# Neural-network predictions for known or invented materials

ML-r2SCAN+rVV10 predicts that BeAl₂ZnIn₂Se₆S₂ (space group Imm2) has a specific heat cv at 298 K of 0.354 kJ/(kg K).

ML-r2SCAN+rVV10 gives Mg₃AsSb (space group P3m1) a specific heat cv at 298 K of 0.430 kJ/(kg K).

ML-r²SCAN gives HfTiAl₁₈Ni₃ (space group Fd3̄m) a specific heat cv at 298 K of 0.565 kJ/(kg K).

ML-r²SCAN predicts that Co2Cl3F (space group P-42c) has a specific heat cv at 298 K of 0.564 kJ/(kg K).

ML-r²SCAN gives SnGe₆Sb₆P₁₂Pb₃ (space group P4₁22) a specific heat cv at 298 K of 0.284 kJ/(kg K).

ML-r2SCAN+U+rVV10 predicts that Rb₂LiFeCl₆ (space group Fm3̄m) has a specific heat cv at 298 K of 0.527 kJ/(kg K).

ML-r²SCAN gives LiBiTe₂O₈ (space group C2/c) a specific heat cv at 298 K of 0.377 kJ/(kg K).

ML-r²SCAN predicts that YPdSn (space group P6̄2m) has a specific heat cv at 298 K of 0.231 kJ/(kg K).

ML-r2SCAN+rVV10 gives Cs₂Te₂ (space group P6₃/mmc) a specific heat cv at 298 K of 0.193 kJ/(kg K).

ML-r2SCAN+rVV10 predicts that Ca₃In₂As₄ (space group C2/c) has a specific heat cv at 298 K of 0.330 kJ/(kg K).

ML-r2SCAN+rVV10 predicts that NbO₂Br₂ (space group P1̄) has a specific heat cv at 298 K of 0.370 kJ/(kg K).

ML-r2SCAN+rVV10 predicts that Sr4PSbO (space group I4mm) has a specific heat cv at 298 K of 0.317 kJ/(kg K).

ML-r²SCAN gives NZP-type SrTi₄(PO₄)₆ a specific heat cv at 298 K of 0.659 kJ/(kg K).

ML-r2SCAN+rVV10 predicts that Sr₂CaO₃ (space group C2/m) has a specific heat cv at 298 K of 0.496 kJ/(kg K).

ML-r²SCAN gives Ba₄Gd₂ON₄ (space group Cmce) a specific heat cv at 298 K of 0.262 kJ/(kg K).

ML-r²SCAN gives Mg₃In₂Ge₃O₁₂ (space group Ia3̄d) a specific heat cv at 298 K of 0.527 kJ/(kg K).

ML-r2SCAN+U predicts that MgTiVSO₇ (space group P4₂/mcm) has a specific heat cv at 298 K of 0.717 kJ/(kg K).

ML-r²SCAN gives Gd₃ReN₇ (space group C222₁) a specific heat cv at 298 K of 0.270 kJ/(kg K).

ML-r²SCAN gives Dy₇YAs₃₅P₅ (space group P1̄) a specific heat cv at 298 K of 0.280 kJ/(kg K).

ML-r2SCAN+rVV10 predicts that NbSe₂Br₂ (space group P1̄) has a specific heat cv at 298 K of 0.287 kJ/(kg K).

ML-r²SCAN gives Nd₃MnAlS₇ (space group P6₃) a specific heat cv at 298 K of 0.369 kJ/(kg K).

ML-r²SCAN predicts that Mn₃RhS₆ (space group R3̄) has a specific heat cv at 298 K of 0.491 kJ/(kg K).

ML-r2SCAN+rVV10 predicts that InGaAg₂SeS₃ (space group I4/mcm) has a specific heat cv at 298 K of 0.322 kJ/(kg K).

ML-r2SCAN+rVV10 gives SnTe2 (space group Imm2) a specific heat cv at 298 K of 0.195 kJ/(kg K).

ML-r²SCAN gives CaY₂MgO₅ (space group Immm) a specific heat cv at 298 K of 0.563 kJ/(kg K).

ML-r²SCAN predicts that K₂Si₄W₂O₁₅ (space group Pm) has a specific heat cv at 298 K of 0.488 kJ/(kg K).

ML-r2SCAN+rVV10 gives Ba₂GeS₄ (space group Pnma) a specific heat cv at 298 K of 0.335 kJ/(kg K).

ML-r2SCAN+rVV10 predicts that Rb₄SnBr₆ (space group R3̄c) has a specific heat cv at 298 K of 0.288 kJ/(kg K).

ML-r²SCAN gives Ti₃Cu₁₄Pt₇ (space group P4/mmm) a specific heat cv at 298 K of 0.235 kJ/(kg K).

ML-r²SCAN predicts that Al2GeO5 (space group Pnma) has a specific heat cv at 298 K of 0.638 kJ/(kg K).

ML-r2SCAN+rVV10 predicts that CrIr₂O₈(O₂) (space group P1̄) has a specific heat cv at 298 K of 0.397 kJ/(kg K).

ML-r²SCAN gives SrSi₃O₆ (space group Immm) a specific heat cv at 298 K of 0.615 kJ/(kg K).